Estimates from a network trained on simulations for real and hypothetical materials:

When BaAu2Ga5 in Immm, no. 71 is calculated with ML-r²SCAN, the elastic constant (C66) is 34 GPa. We ran ML-r²SCAN on Mn3RhGa2 in Pmc21, no. 26 and found that its elastic constant (C66) is 70 GPa. When C8H10Cl14O4 in P-1, no. 2 is calculated with ML-r²SCAN+rVV10, the elastic constant (C66) is 6 GPa. We ran ML-r²SCAN+rVV10 on Y4GaBiB2 in P2/m, no. 10 and found that its elastic constant (C66) is 50 GPa. When KAgHfTe2S in Pnma, no. 62 is calculated with ML-r²SCAN, the elastic constant (C66) is 22 GPa. When CaBa8Rh4 in C2/m, no. 12 is calculated with ML-r²SCAN, the elastic constant (C66) is 8 GPa. When SrPtGa5 in P4/mmm is calculated with ML-r²SCAN, the elastic constant (C66) is 32 GPa. When Ca3La2Cu2 in C2/m, no. 12 is calculated with ML-r²SCAN, the elastic constant (C66) is 15 GPa. When Sr2ScAlSn3Pt2 in P4/mmm, no. 123 is calculated with ML-r²SCAN, the elastic constant (C66) is 37 GPa. When C4H5P9Zn in P21/c, no. 14 is calculated with ML-r²SCAN+rVV10, the elastic constant (C66) is 16 GPa. When LaIrPO in P4/nmm, no. 129 is calculated with ML-r²SCAN, the elastic constant (C66) is 109 GPa. We ran ML-r²SCAN on Sr5P4 in P21/c, no. 14 and found that its elastic constant (C66) is 29 GPa.